1. zirconium nickel arsenide Zr$_5$NiAs$_3$ (P6$_3$/mcm): ML-r2SCAN vibrational free energy (200 K) 9.9 meV/atom
2. iron cobalt silicide Fe$_2$CoSi (F-43m): ML-r2SCAN vibrational free energy (200 K) 37.8 meV/atom
3. CoCrWO6 (P42nm): ML-r²SCAN+U vibrational free energy (200 K) 72.7 meV/atom
4. ScPtCu (P-62m): ML-r2SCAN vibrational free energy (200 K) -0.8 meV/atom
5. rubidium magnesium arsenide RbMg$_4$As$_3$ (P4/mmm): ML-r²SCAN+rVV10 vibrational free energy (200 K) 7.7 meV/atom
6. lutetium zirconium oxide Lu$_2$Zr$_6$O$_{17}$ (P-1): ML-r2SCAN vibrational free energy (200 K) 57.6 meV/atom
7. NaZn₄AsP₂ (R3̄m, rhombohedral): ML-r2SCAN vibrational free energy (200 K) 3.2 meV/atom
8. MgNiPuO₆ (C2/c, monoclinic): ML-r²SCAN+U vibrational free energy (200 K) 58.9 meV/atom
9. Ga-Fe-Co-Au compound Ga$_{12}$Fe$_2$Co$_{18}$Au$_3$ (P4/mmm): ML-r2SCAN vibrational free energy (200 K) 15.7 meV/atom
10. Ag$_3$Ga$_9$Sb$_4$As$_2$Se$_6$ (P-1): ML-r²SCAN+rVV10 vibrational free energy (200 K) -5.2 meV/atom
11. Al$_4$Ge$_2$O$_9$HF$_3$ (Pc): ML-r2SCAN vibrational free energy (200 K) 92.5 meV/atom
12. FeSrP$_2$O$_7$ (P2$_1$/c): ML-r2SCAN vibrational free energy (200 K) 77.9 meV/atom
13. Pt$_2$Rb$_4$OBr$_{10}$ (I4/mmm): ML-r²SCAN+rVV10 vibrational free energy (200 K) -16.3 meV/atom
14. CdGa$_2$O$_4$ (cadmium gallium oxide) (I-4): ML-r²SCAN+rVV10 vibrational free energy (200 K) 52.0 meV/atom
15. ordered BiGa$_{0.5}$Al$_{0.5}$O$_3$ (R3): ML-r²SCAN+U vibrational free energy (200 K) 48.8 meV/atom
16. strontium zinc tin fluoride SrZnSnF$_6$ (P3): ML-r2SCAN vibrational free energy (200 K) 18.1 meV/atom
17. RbTlSnS3 (Cmcm): ML-r²SCAN+rVV10 vibrational free energy (200 K) -9.6 meV/atom
18. Sr2YOsO6 (Fm-3m): ML-r2SCAN vibrational free energy (200 K) 40.2 meV/atom
19. copper zirconium tungsten oxide Cu$_2$ZrWO$_6$ (P2$_1$/c): ML-r²SCAN+U vibrational free energy (200 K) 45.0 meV/atom
20. rubidium sodium yttrium fluoride Rb$_2$NaYF$_6$ (Fm-3m): ML-r2SCAN vibrational free energy (200 K) 8.3 meV/atom
21. La2NiGaO6 (P21/c): ML-r2SCAN vibrational free energy (200 K) 45.7 meV/atom
22. Li$_2$BaGeSe$_4$ (C222): ML-r2SCAN vibrational free energy (200 K) 4.5 meV/atom
23. half-Heusler ZrFeTe: ML-r2SCAN vibrational free energy (200 K) 16.9 meV/atom
24. LaY7V8O32 (I-4): ML-r2SCAN vibrational free energy (200 K) 62.1 meV/atom